Neural-network predictions for real and hypothetical materials (not first-principles results)

Formula	Space group	Functional	Remark	Predicted electronic band gap [eV]
Li<sub>2</sub>Cu<sub>2</sub>O<sub>7</sub>	C222<sub>1</sub>	ML-hybrid DFT (HSE06)	-	1.80
monoclinic Li₂CeSe₃ (lithium cerium selenide)	No. 12	ML-hybrid DFT (HSE06)	-	1.85
Hf<sub>15</sub>RuO<sub>32</sub>	P1	ML-hybrid DFT (HSE06)	-	2.57
La2TbTiO6	Pmmm	ML-hybrid DFT (HSE06)	4f levels left out	2.17
CsY<sub>3</sub>Se<sub>4</sub>	R-3m	ML-hybrid DFT (HSE06)	-	0.00
Sr10O(AsO4)6	P-6	ML-hybrid DFT (HSE06)	-	3.63
Li<sub>6</sub>Be<sub>3</sub>Ge<sub>5</sub>Se<sub>2</sub>S<sub>14</sub>	C222<sub>1</sub>	ML-DD-RSH-CAM with spin-orbit coupling	-	4.24
Na<sub>3</sub>Ga(BO<sub>3</sub>)<sub>2</sub>	P-1	ML-hybrid DFT (HSE06)	-	5.44
Ca<sub>2</sub>BiFeS<sub>5</sub>	Pnma	ML-hybrid DFT (HSE06)	-	2.12
TiPo<sub>2</sub>O<sub>6</sub>	Pbcn	ML-hybrid DFT (HSE06)	-	3.50
AsH<sub>4</sub>Br	P4/nmm	ML-hybrid DFT (HSE06)	-	4.58
Ti2CaO5	Pbam	ML-hybrid DFT (HSE06)	-	4.08
SiPGe	C2/m	ML-hybrid DFT (HSE06)	-	0.94
Li<sub>5</sub>Nb<sub>4</sub>SbF<sub>30</sub>	R3m	ML-hybrid DFT (HSE06)	-	6.85
Mo2SiO7	P4/mbm	ML-hybrid DFT (HSE06)	-	0.64
FePdB	Cmcm	ML-HSE06 with spin-orbit coupling	-	0.00
Bi<sub>2</sub>InO<sub>4</sub>F	P4/mmm	ML-hybrid DFT (HSE06)	-	2.41
GdScCl<sub>3</sub>	C2/m	ML-DD-r2SCANH	-	1.34
NiMn<sub>2</sub>Te<sub>6</sub>	R-3	ML-hybrid DFT (HSE06)	-	0.00
SnTa<sub>2</sub>O<sub>6</sub>	Pnma	ML-HSE06 with spin-orbit coupling	-	2.83
Pb<sub>2</sub>AcPaSe<sub>6</sub>	R3	ML-hybrid DFT (HSE06)	-	2.24
Sc<sub>2</sub>SbAs	R-3m	ML-hybrid DFT (HSE06)	-	0.00
Na<sub>2</sub>LiGaF<sub>6</sub>	P2<sub>1</sub>/c	ML-hybrid DFT (HSE06)	-	9.14
Zn2Sn2SbAs3	C2	ML-hybrid DFT (HSE06)	-	0.53